Re: ML-estimated work function of ZrS0.2Se1.8
It's 5.34 eV.